## tetragonal Ti-Zn-Al compound TiZn2Al5 (No. 123), (112) surface
an ML model of the study of adsorption in HSE06+D4 (starting from r2SCAN's structures) results
adsorption energy ΔE_H calculated with HSE06+D4: -0.5 eV

## monoclinic Mg2Hf3O8 (magnesium hafnium oxide) (No. 12), substitutional Ce impurity at the Mg site (Ce_Mg), Δμ at the growth limit of lowest defect ΔHf
ML-r2SCAN with HSE06 band edges results
remark: further charges may be stable
formation energy ΔEf with the Fermi level at the center of the bandgap: -1.0 eV

## monoclinic NaPbB5Se9 (No. 14), substitutional F impurity at the Se site (F_Se)
ML-r2SCAN with HSE06 band edges results
remark: further charges may be stable
ε(0/-1) − Ev: 2.0 eV

## Mo3W3S22 (P21/m)
ML-HSE results
estimated band gap: 1.9 eV

## Na2BaThF8 (C2)
ML-r²SCAN results
hole effective mass: 10 m_0

## Al2(CN2)3 (Pm)
ML-HSE results
estimated band gap: 3.3 eV

## KTaO3/SrZrO3 heterojunction, strained to SrSnO3 (001)
an ML model of a dielectric-dependent hybrid+SOC results
remark: this method failed a lab check
valence band discontinuity ΔEv (positive if higher in the first layer): 0.4 eV

## tetragonal Ir-Au-Zn-Sn compound IrAu7Zn8Sn8 (No. 111)
ML-r²SCAN results
plasma energy ħω_p: 5.6 eV